# Surrogate-model predictions for real and hypothetical materials (not simulated directly)

crystal & space group & theory & result \\
\hline
Zn$_{56}$TiSi$_{7}$N$_{48}$ & F222, no. 22 & ML-r2SCAN & density 6.17 g/cm³ \\
Ca$_{2}$Zn$_{3}$O$_{8}$ & C2/m, no. 12 & ML-r2SCAN+U and HSE06 & strongest infrared line's intensity 1219 km/mol \\
K$_{3}$Sb$_{2}$PuS$_{6}$ & C2/m, no. 12 & ML-r2SCAN+rVV10 & magnetisation 0.170 T \\
Na$_{4}$MoO$_{2}$(CO$_{3}$)$_{3}$ & Cc, no. 9 & ML-r2SCAN shifted to the HSE06 gap & efficiency of an ideal solar cell 0.5 μm thick by direct absorption 0.0 % \\
CsUO$_{2}$(NO$_{3}$)$_{3}$ & R$\bar{3}$c, no. 167 & ML-r2SCAN & lead of parallel spins over the best other order 0 meV per magnetic atom \\
film of Ca$_{2}$SiO$_{4}$(010) [Pnma] on LiAlSi(110) [F$\bar{4}$3m], fit 2 & - & ML-r2SCAN+rVV10 with HSE06 band edges & conduction offset (film less substrate) 1.27 eV \\
FeScGaAlN4 & I4/mmm & ML-r2SCAN & hole mass (along c) 2.39 m_e \\
Ti$_{3}$Zn$_{2}$Al$_{2}$ & Immm, no. 71 & ML-r2SCAN & unscreened plasma energy of free electrons 3.00 eV \\